Rough figures, taken from calculations and perturbed at random

| formula | space group | case | method | remark | binding energy E<sub>b</sub> ((W<sub>Hf</sub>-V<sub>Hf</sub>)′′ from W<sub>Hf</sub><sup>••</sup> + V<sub>Hf</sub>′′′′, positive means attraction) [eV] |
|---|---|---|---|---|---|
| monoclinic HfO2 | P21/c | W on Hf's site next to a vacancy of Hf | approximate HSE06 | W_Hf–v_Hf can rearrange into a lower defect; v_Hf(-4) may not be converged | 2.53 |